Estimates for ideal, clean interfaces

R-3m Cs2O(10-14) on F-43m BeTe(110)
functional: surrogate r2SCAN+rVV10
work of interfacial separation: 0.39 J/m2

I4/m Zr5Te4(100) on Im-3m Mo(110)
functional: surrogate r2SCAN+rVV10
work of interfacial separation: 1.93 J/m2

tetragonal BaTiO3(110) on top of Ba3As2O8(01-12)
functional: surrogate r2SCAN+rVV10
work of interfacial separation: 1.24 J/m2

I4/mmm SrGa4(112) on P-3m1 Zr5Te6(10-11)
functional: surrogate r2SCAN+rVV10
work of interfacial separation: 0.76 J/m2

ZrGe2(010) on top of K2HgO2(001)
functional: surrogate r2SCAN+rVV10
remark: this method failed a lab check: work of separation
work of interfacial separation: 2.68 J/m2

Ti3Al(0001) on top of LaFeO3(110)
functional: surrogate r2SCAN+rVV10
remark: this method failed a lab check: work of separation
work of interfacial separation: 3.05 J/m2

R-3 CaSnO3(0001) on P4/nmm BiOI(001)
functional: surrogate r2SCAN+rVV10
work of interfacial separation: 0.35 J/m2

P6/mmm MgB2(0001) on Pnma BaH2(001)
functional: surrogate r2SCAN+rVV10
remark: this method failed a lab check: work of separation
work of interfacial separation: 1.67 J/m2

TiB(001) on top of MgO(100)
functional: surrogate r2SCAN+rVV10
remark: this method failed a lab check: work of separation
work of interfacial separation: 2.2 J/m2

Pm-3n V3Ge(100) on C2/c ZnSiO3(110)
functional: surrogate r2SCAN+rVV10
remark: this method failed a lab check: work of separation
work of interfacial separation: 2.14 J/m2

Fm-3m Ni(111) on Fm-3m SrF2(111)
functional: surrogate r2SCAN+rVV10
remark: this method failed a lab check: work of separation
work of interfacial separation: 0.6 J/m2

TaSe3(001) on top of Nb3Se4(10-10)
functional: surrogate r2SCAN+rVV10
work of interfacial separation: 1.41 J/m2